Approximate values from a learned model for materials that may not exist (not simulated directly)

ML-HSE06 + SOC gives the Ga0.4375Al0.5625As/AlAs heterojunction on AlAs(001) (remark: this method failed a lab check) an electron barrier from the first layer into the second of -0.24 eV.

ML-HSE06 + SOC predicts that the GaSb0.125As0.875/In0.25Al0.75As0.75P0.25 heterojunction on InP(001) (remark: this method failed a lab check) has an electron barrier from the first layer into the second of 0.49 eV.

ML-HSE06 + SOC gives In0.875Ga0.125As/In0.125Al0.875As on GaAs0.875Sb0.125(001) (remark: this method failed a lab check) an electron barrier from the first layer into the second of 0.85 eV.

ML-HSE06 + SOC predicts that the Ge0.875Si0.125/Sn0.125Si0.875 heterojunction on GaAs(001) (remark: this method failed a lab check) has an electron barrier from the first layer into the second of -0.45 eV.

ML-HSE06 + SOC predicts that the GaP0.9375As0.0625/In0.0625Al0.6875Ga0.25As0.5625Sb0.4375 heterojunction on InP(001) (remark: this method failed a lab check) has an electron barrier from the first layer into the second of 0.66 eV.

ML-HSE06 + SOC gives the Ga0.25In0.75As/Cd0.9375Hg0.0625Se heterojunction on AlSb(110) (remark: this method failed a lab check) an electron barrier from the first layer into the second of 0.37 eV.

ML-HSE06 + SOC gives In0.75Al0.25As/Zn0.6875Mg0.3125Se0.625Te0.375 on InP(001) (remark: this method failed a lab check) an electron barrier from the first layer into the second of 0.66 eV.

ML-HSE06 + SOC gives the Ga0.875Al0.125N/Ga0.625In0.375N heterojunction on AlN(10−10) (remark: this method failed a lab check) an electron barrier from the first layer into the second of -1.08 eV.

ML-HSE06 + SOC gives Al0.125Ga0.875As0.375P0.625/Al0.3125Ga0.6875As on GaAs(001) (remark: this method failed a lab check) an electron barrier from the first layer into the second of 0.05 eV.

ML-HSE06 + SOC predicts that In0.5625Ga0.4375As/Hg0.625Cd0.375S0.875Te0.125 on InP(001) (remark: this method failed a lab check) has an electron barrier from the first layer into the second of -0.44 eV.

ML-HSE06 + SOC gives In0.625Ga0.375As/GaAs0.875P0.125 on InP(001) (remark: this method failed a lab check) an electron barrier from the first layer into the second of 0.35 eV.

ML-HSE06 + SOC predicts that the Ga0.5625In0.4375As/MgS heterojunction on InP(001) (remark: this method failed a lab check) has an electron barrier from the first layer into the second of 1.16 eV.